Estimated by a model fitted to DFT

1. ZrO<sub>2</sub>(100) (Pca2<sub>1</sub>) with a Fe<sub>2</sub>B(101) (I4/mcm) overlayer: ML-r2SCAN+rVV10 (remark: this method failed a lab check: work of separation) W<sub>sep</sub> 1.49 J/m2
2. AuZn(100) (Pm-3m) with a Pd(111) (Fm-3m) overlayer: ML-r2SCAN+rVV10 W<sub>sep</sub> 3.71 J/m2
3. KPrO<sub>2</sub>(0001) (R-3m) with an Er(0001) (P6<sub>3</sub>/mmc) overlayer: ML-r2SCAN+rVV10 (remark: this method failed a lab check: work of separation) W<sub>sep</sub> 0.35 J/m2
4. LaNbO<sub>4</sub>(110) (C2/c) with a Nd<sub>2</sub>O<sub>2</sub>Se(0001) (P-3m1) overlayer: ML-r2SCAN+rVV10 W<sub>sep</sub> 1.08 J/m2
5. SrBi<sub>2</sub>Ta<sub>2</sub>O<sub>9</sub>(100) (Cmc2<sub>1</sub>) with a FePd(001) (P4/mmm) overlayer: ML-r2SCAN+rVV10 (remark: this method failed a lab check: work of separation) W<sub>sep</sub> 2.77 J/m2
6. WS<sub>2</sub>(0001) (P6<sub>3</sub>/mmc) with a Ca(100) (Fm-3m) overlayer: ML-r2SCAN+rVV10 (remark: this method failed a lab check: work of separation) W<sub>sep</sub> 1.19 J/m2
7. Ir<sub>3</sub>Si(110) (I4/mcm) with a Pt<sub>2</sub>Si(100) (I4/mmm) overlayer: ML-r2SCAN+rVV10 W<sub>sep</sub> 4.17 J/m2
8. RhTe(10-10) (P6<sub>3</sub>/mmc) with a NbPd<sub>3</sub>(001) (I4/mmm) overlayer: ML-r2SCAN+rVV10 W<sub>sep</sub> 3.29 J/m2
9. KCl(110) (Fm-3m) with an YCo<sub>5</sub>(11-21) (P6/mmm) overlayer: ML-r2SCAN+rVV10 (remark: this method failed a lab check: work of separation) W<sub>sep</sub> 0.67 J/m2
10. AgMg(110) on top of TiO<sub>2</sub>(110) (rutile type): ML-r2SCAN+rVV10 (remark: this method failed a lab check: a work of adhesion's change between two substrates) W<sub>sep</sub> 1.62 J/m2
11. BN(110) (F-43m) with a NbRu(101) (P4/mmm) overlayer: ML-r2SCAN+rVV10 (remark: this method failed a lab check: work of separation) W<sub>sep</sub> 2.77 J/m2
12. NbRu(101) (P4/mmm) with a VRh<sub>3</sub>(111) (Pm-3m) overlayer: ML-r2SCAN+rVV10 W<sub>sep</sub> 5.12 J/m2
13. LuPd(110) (Pm-3m) with a Nb<sub>2</sub>Se(001) (C2/m) overlayer: ML-r2SCAN+rVV10 W<sub>sep</sub> 1.72 J/m2
14. Pnma Co2Si(001) on I4/mcm CoSn2(110): ML-r2SCAN+rVV10 W<sub>sep</sub> 2.55 J/m2
15. Pm-3m TbMg(100) on P6/mmm SrPd5(0001): ML-r2SCAN+rVV10 W<sub>sep</sub> 3.98 J/m2
16. HoRh (111) [Pm-3m]/LiCoO2 (0001) [R-3m] interface: ML-r2SCAN+rVV10 (remark: this method failed a lab check: work of separation) W<sub>sep</sub> 2.26 J/m2
17. Ag(001) on top of Co2Si-structured Ni<sub>2</sub>Si(100): ML-r2SCAN+rVV10 (remark: this method has passed no lab check, and failed one on pairs that react) W<sub>sep</sub> 2.34 J/m2
18. Ce(001) on C-ended W2C(110) (ζ-Fe2N structure): ML-r2SCAN+rVV10 (remark: this method has passed no lab check, and failed one on pairs that react) W<sub>sep</sub> 3.99 J/m2
19. Fm-3m PrH2(111) on C2/m Ta2Te3(20-1): ML-r2SCAN+rVV10 W<sub>sep</sub> 0.99 J/m2
20. CuGaS<sub>2</sub>(101) (I-42d) with a Ca<sub>3</sub>WO<sub>6</sub>(001) (P2<sub>1</sub>/c) overlayer: ML-r2SCAN+rVV10 W<sub>sep</sub> 1.24 J/m2
21. Sr(111) on top of rock salt-structured NbC(110): ML-r2SCAN+rVV10 (remark: this method has passed no lab check, and failed one on pairs that react) W<sub>sep</sub> 2.45 J/m2
22. I4/mcm Ir3Si(101) on Pnma BaI2(001): ML-r2SCAN+rVV10 (remark: this method failed a lab check: work of separation) W<sub>sep</sub> 0.93 J/m2
23. PtGe(101) (Pnma) with a Cu<sub>3</sub>Al(100) (Pmmn) overlayer: ML-r2SCAN+rVV10 W<sub>sep</sub> 2.83 J/m2
24. Cu(111) on top of VSi-terminated A15-structured V<sub>3</sub>Si(001): ML-r2SCAN+rVV10 (remark: this method has passed no lab check, and failed one on pairs that react) W<sub>sep</sub> 3.62 J/m2